crystal  symmetry  system  theory  result
TmSc3S6  R-3  -  ML-r2SCAN+rVV10  r2SCAN-BTE orientationally averaged lattice thermal conductivity at 300 K in the isotopically pure limit 4 W m-1 K-1
LiYMg2S4  P2/m  -  ML-r2SCAN+rVV10  r2SCAN-BTE orientationally averaged lattice thermal conductivity at 300 K in the isotopically pure limit 4 W m-1 K-1
olivine InLiGeO4  -  T = 300 K  ML-r2SCAN  isotopically pure κph 3 W m-1 K-1
MgAs2Te4  P-1, no. 2  temperature: 300  ML-r2SCAN+rVV10  r2SCAN-BTE orientationally averaged lattice thermal conductivity at 300 K in the isotopically pure limit 1.3 W m-1 K-1
C17H12F4O  P-1, no. 2  T = 300 K  ML-r2SCAN+rVV10  isotopically pure κph 1.4 W m-1 K-1
Ca3MoO6 (calcium molybdenum oxide)  R3, no. 146  -  ML-r2SCAN  r2SCAN-BTE orientationally averaged lattice thermal conductivity at 300 K in the isotopically pure limit 5 W m-1 K-1
ZnRa2TeO6  P63mc, no. 186  T = 300 K  ML-r2SCAN  isotopically pure κph 2.4 W m-1 K-1
KCuPtS3 (potassium copper platinum sulfide)  C2/m, no. 12  temperature: 300  ML-r2SCAN  r2SCAN-BTE orientationally averaged lattice thermal conductivity at 300 K in the isotopically pure limit 3.0 W m-1 K-1
BaSi2C8  Cm, no. 8  temperature: 300  ML-r2SCAN  r2SCAN-BTE orientationally averaged lattice thermal conductivity at 300 K in the isotopically pure limit 31 W m-1 K-1
SnMgGeSe3  Ibam, no. 72  -  ML-r2SCAN  r2SCAN-BTE orientationally averaged lattice thermal conductivity at 300 K in the isotopically pure limit 1.3 W m-1 K-1
BiSbO4  I41/a, no. 88  T = 300 K  ML-r2SCAN  isotopically pure κph 2.8 W m-1 K-1
Ba2SnSe3F2  Pnma  at 300 K  ML-r2SCAN  isotopically pure κph 1.7 W m-1 K-1
Sr4HfTiO8  Pbam  temperature: 300  ML-r2SCAN  r2SCAN-BTE orientationally averaged lattice thermal conductivity at 300 K in the isotopically pure limit 3 W m-1 K-1
ThHfO4 (thorium hafnium oxide)  I41/amd, no. 141  T = 300 K  ML-r2SCAN  isotopically pure κph 11 W m-1 K-1
Li11In4AgSe12  P21  temperature: 300  ML-r2SCAN+rVV10  r2SCAN-BTE orientationally averaged lattice thermal conductivity at 300 K in the isotopically pure limit 1.3 W m-1 K-1
AlPSe4  P222, no. 16  temperature: 300  ML-r2SCAN  r2SCAN-BTE orientationally averaged lattice thermal conductivity at 300 K in the isotopically pure limit 1.7 W m-1 K-1
Ga2PbO4F2  Pnma  -  ML-r2SCAN  r2SCAN-BTE orientationally averaged lattice thermal conductivity at 300 K in the isotopically pure limit 5 W m-1 K-1
Mg3Sm4Ca3Si6O24  C2/c, no. 15  -  ML-r2SCAN  r2SCAN-BTE orientationally averaged lattice thermal conductivity at 300 K in the isotopically pure limit 1.9 W m-1 K-1
Ra3HfF10 (radium hafnium fluoride)  Cmcm, no. 63  T = 300 K  ML-r2SCAN  isotopically pure κph 0.9 W m-1 K-1
Ba4HfAs4 (barium hafnium arsenide)  P42/nmc, no. 137  T = 300 K  ML-r2SCAN+rVV10  isotopically pure κph 1.3 W m-1 K-1
MgZnO2  R-3m  temperature: 300  ML-r2SCAN  r2SCAN-BTE orientationally averaged lattice thermal conductivity at 300 K in the isotopically pure limit 12 W m-1 K-1
Lu4Rh2O9 (lutetium rhodium oxide)  P63/mcm, no. 193  -  ML-r2SCAN  r2SCAN-BTE orientationally averaged lattice thermal conductivity at 300 K in the isotopically pure limit 7 W m-1 K-1
In3ScP4 (indium scandium phosphide)  P-43m, no. 215  -  ML-r2SCAN+rVV10  r2SCAN-BTE orientationally averaged lattice thermal conductivity at 300 K in the isotopically pure limit 21 W m-1 K-1
ZnAlCrS4 (zinc aluminum chromium sulfide)  P1, no. 1  temperature: 300  ML-r2SCAN+rVV10  r2SCAN-BTE orientationally averaged lattice thermal conductivity at 300 K in the isotopically pure limit 14 W m-1 K-1
Hf3MoN6 (hafnium molybdenum nitride)  P1, no. 1  T = 300 K  ML-r2SCAN  isotopically pure κph 7 W m-1 K-1
Cu3KCs2C3O9F3  P-1, no. 2  T = 300 K  ML-r2SCAN  isotopically pure κph 0.9 W m-1 K-1
MgSb2Se4  C2/m  at 300 K  ML-r2SCAN+rVV10  isotopically pure κph 2.0 W m-1 K-1
K2PtS2  Immm  at 300 K  ML-r2SCAN+rVV10  isotopically pure κph 5 W m-1 K-1
GeS2  Pca21, no. 29  temperature: 300  ML-r2SCAN+rVV10  r2SCAN-BTE orientationally averaged lattice thermal conductivity at 300 K in the isotopically pure limit 4 W m-1 K-1
ScSi3N5  R-3m  at 300 K  ML-r2SCAN  isotopically pure κph 59 W m-1 K-1
Ca7YCu7S12 (calcium yttrium copper sulfide)  C2/c, no. 15  T = 300 K  ML-r2SCAN+rVV10  isotopically pure κph 1.5 W m-1 K-1
ordered Mg0.5Zn0.5GeAs2  P-1, no. 2  T = 300 K  ML-r2SCAN  isotopically pure κph 11 W m-1 K-1